Estimates from a network trained on simulations for materials that may not exist

crystal & space group & system & theory & IP [eV] \\
\hline
barium cadmium tantalate (Ba3CdTa2O9) & P-3m1 & (10-12) face, from the bulk band edges & ML-HSE06 & 6.84 \\